Properties predicted by machine learning for materials that may not exist (not calculations)

Formula & Space group & Functional & Predicted bandgap [eV] \\
\hline
NaSi$_{26}$Te$_{27}$ & #225 & ML-HSEsol & 0.0 \\